Predictions of a model fitted to DFT for materials that may not exist.

Bi1 Cl17 W6 (C2, #5) | ML-r2SCAN+U+rVV10 and PBEsol+U | static εr: 6.6
(0001) Li1 Na1 Se4 Ta2 surface (P-3m1, #164) | ML-r2SCAN+rVV10 | ionization energy: 1.87 eV
Im-3m Nb(110) on P63/mmc SrCuAs(0001) | ML-r2SCAN+rVV10 with HSE06 band edges (remark: this method failed a lab check) | electron injection barrier: 0.80 eV
Ho4Te3S4 (C2/m) | ML-r²SCAN | ion-clamped dielectric constant (r²SCAN): 7.69